{"formula": "Ba2Si3Ge5", "sg": "#115", "xc": "ML-r2SCAN", "formation energy [eV/atom]": -0.26}
{"formula": "(110) Rb2Se2S surface", "sg": "#36", "xc": "ML-r²SCAN+rVV10", "surface energy [J/m2]": 0.29}
{"formula": "YScP2", "sg": "#141", "xc": "ML-r2SCAN", "bulk modulus [GPa]": 94}
{"formula": "(001) AlInSb2 surface", "sg": "#115", "case": "from the bulk band edges", "xc": "ML-r²SCAN+rVV10", "ionization energy [eV]": 4.57}